Learned estimates of DFT results for real and hypothetical materials:

Q: What does ML-r²SCAN+rVV10 give for BL CuBr (remark: this method failed a lab check)?
A: The work of separation W_sep is 0.279 J/m^2.

Q: What does ML-r²SCAN+rVV10 give for the In2Te5 homobilayer (parent space group 15) (remark: this method failed a lab check)?
A: The work of separation W_sep is 0.283 J/m^2.

Task: estimate the ML-r²SCAN+rVV10 result for BL LiAuI4 (remark: this method failed a lab check).
Answer: work of separation W_sep 0.247 J/m^2

Q: What does ML-r²SCAN+rVV10 give for BL Hf3Te2 (remark: this method failed a lab check)?
A: The work of separation W_sep is 0.459 J/m^2.

Task: estimate the ML-r²SCAN+rVV10 result for bilayer TaTiCl2 (remark: this method failed a lab check).
Answer: work of separation W_sep 0.275 J/m^2

Task: estimate the ML-r²SCAN+rVV10 result for BL Zr2PTe2 (remark: this method failed a lab check).
Answer: work of separation W_sep 0.361 J/m^2

Task: estimate the ML-r²SCAN+rVV10 result for BL GeBr2 (remark: this method failed a lab check).
Answer: work of separation W_sep 0.206 J/m^2

Task: estimate the ML-r²SCAN+rVV10 result for BL O2CS2 (remark: this method failed a lab check).
Answer: work of separation W_sep 0.184 J/m^2